melt-quenched amorphous Ge₅₄S₂₄Sb₂₂ | ML-r2SCAN+rVV10 (remark: a learned potential made the glass) | elastic modulus (E): 49.3 GPa
amorphous Al oxynitride with 76% N | ML-r2SCAN+rVV10 (remark: a learned potential made the glass) | elastic modulus (E): 222 GPa
amorphous Ti71Zr20B9 oxide | ML-r2SCAN+rVV10 (remark: a learned potential made the glass) | elastic modulus (E): 122 GPa
amorphous In9Ga7Ti84 | ML-r2SCAN+rVV10 (remark: a learned potential made the glass) | elastic modulus (E): 95 GPa
amorphous Ge45Se31Te24 | ML-r2SCAN+rVV10 (remark: a learned potential made the glass) | elastic modulus (E): 26.2 GPa
amorphous Fe48B40Nb12 | ML-DFT (r2SCAN) (remark: a learned potential made the glass; the modulus is about 15% above a fully relaxed glass's) | elastic modulus (E): 221 GPa
amorphous Ga42Hf34Sn24 oxide | ML-r2SCAN+rVV10 (remark: a learned potential made the glass) | elastic modulus (E): 132 GPa
a-B₁₈Fe₆₈W₁₄ | ML-DFT (r2SCAN) (remark: a learned potential made the glass; the modulus is about 15% above a fully relaxed glass's) | elastic modulus (E): 180 GPa